Approximate values: calculated results with some random noise added.

At the approximate PBE0 level, the (1-/0) thermodynamic transition level above the valence band edge for Zr on Y's site in cubic Y2O3 (Ia-3) is 5.44 eV.
At the approximate r2SCAN meta-GGA level, the (2-/0) thermodynamic transition level above the valence band edge for a defect pair of beryllium at the boron position and hydrogen in an interstitial position (Be_{B}–H_{i}) in c-BAs is about 1.17 eV.
The approximate r2SCAN meta-GGA data give the (0/1+) thermodynamic transition level above the valence band edge for a defect pair of aluminum at the silicon position and antisite silicon on the hafnium sublattice (Al_{Si}–Si_{Hf}) in hafnon (HfSiO4) (remark: Al_Si–Si_Hf(+1) can rearrange into a lower defect; Al_Si–Si_Hf can rearrange into a lower defect; the host may rearrange around Al_Si–Si_Hf(+1)) as 0.6 eV.
Applied to a defect pair of tantalum at the molybdenum position and a vacancy on the sulfur sublattice (Ta_{Mo}–V_{S}) in 2H-MoS2, approximate HSE06 hybrid DFT gives the (2-/1-) thermodynamic transition level above the valence band edge as 1.12 eV.
If you need the (1-/0) thermodynamic transition level above the valence band edge for a defect pair of zirconium at the hafnium position and a vacancy on the hafnium sublattice (Zr_{Hf}–V_{Hf}) in monoclinic HfO2 (P2_1/c) (remark: the host may rearrange around Zr_Hf–v_Hf(0); the host may rearrange around Zr_Hf–v_Hf(-1)), approximate PBE0 gives 2.14 eV.
The table lists the approximate r2SCAN meta-GGA (1-/0) thermodynamic transition level above the valence band edge for a defect pair of sulfur at the oxygen position and fluorine in an interstitial position (S_{O}–F_{i}) in α-quartz SiO2 (P3_221) as about 3.0 eV.
With exchange and correlation described by approximate PBE0, the (1+/3+) thermodynamic transition level above the valence band edge for a defect pair of sulfur at the oxygen position and tantalum at the hafnium position (S_{O}–Ta_{Hf}) in monoclinic HfO2 (remark: a level of S_O–Ta_Hf may be missing) is about 2.11 eV.
